Estimates for ideal, clean interfaces

SiTe2(0001) grown on MgAu(100) was studied in ML-estimated r2SCAN+rVV10, where its work of separation equals 1.6 J/m².